Machine-learning estimates, not calculations

Task: estimate the ML-predicted r2SCAN+rVV10 result for P42/mnm MoO2(100) on Pm-3n Mo3Ga(110).
Answer: ideal work of separation (W_sep) 3 J m⁻²

Task: estimate the ML-predicted r2SCAN+rVV10 result for BaO2 (001) with a ScRh3 (110) overlayer (remark: this method failed a lab check: work of separation).
Answer: ideal work of separation (W_sep) 3.2 J m⁻²

Task: estimate the ML-predicted r2SCAN+rVV10 result for MoP (0001) with a Pt (110) overlayer.
Answer: ideal work of separation (W_sep) 5.3 J m⁻²

Task: estimate the ML-predicted r2SCAN+rVV10 result for RuIn3 (101) with a Rb2PtCl6 (110) overlayer.
Answer: ideal work of separation (W_sep) 1.1 J m⁻²

Task: estimate the ML-predicted r2SCAN+rVV10 result for P-3m1 ZrTe2(0001) on P63mc CdBr2(0001) [4H polytype] (remark: this method failed a lab check: work of separation).
Answer: ideal work of separation (W_sep) 0.2 J m⁻²

Task: estimate the ML-predicted r2SCAN+rVV10 result for MnGa (001) with a ThN (100) overlayer.
Answer: ideal work of separation (W_sep) 2.3 J m⁻²

Q: What does ML-predicted r2SCAN+rVV10 give for TiN (001) on a LiF (110) substrate (remark: this method failed a lab check: a work of adhesion's change between two substrates)?
A: The separation work is 0.7 J m⁻².

Task: estimate the ML-predicted r2SCAN+rVV10 result for GaP (110) with a MgTe (11-20) overlayer.
Answer: ideal work of separation (W_sep) 0.4 J m⁻²